Surrogate-model predictions

| crystal | functional | ideal work of separation [J/m²] |
|---|---|---|
| trigonal Ta$_{2}$C(01$\bar{1}$1) grown on rutile RuO$_{2}$(110) | estimated r²SCAN+rVV10 | 3.65 |
| orthorhombic CaTiO$_{3}$(001) grown on cubic Si(100) | estimated r²SCAN+rVV10 | 1.37 |
| bcc V(100) grown on trigonal TiSe$_{2}$(0001) | estimated r²SCAN+rVV10 | 2.46 |
| kesterite Cu$_{2}$ZnSnS$_{4}$(100) grown on trigonal BaSb$_{2}$O$_{6}$(10$\bar{1}$2) | estimated r²SCAN+rVV10 | 1.09 |